Neural-network predictions for real and hypothetical materials (not calculations)

orthorhombic CrRe₂Ag₃Sb₃Mo₆Pd in Fmmm, #69
functional: ML-r2SCAN
predicted band-gap energy: 0.00 eV

monoclinic Pt₁₁SnAg₇La₅Ba in C2/m, #12
functional: ML-r2SCAN
predicted band-gap energy: 0.00 eV

trigonal ZnMgBaP₂ in P3m1, #156
functional: ML-LAK
predicted band-gap energy: 1.39 eV

rhombohedral Hg₄Zn₃Ba₃Se₆O₄ in R3m, #160
functional: ML-r2SCAN
predicted band-gap energy: 0.92 eV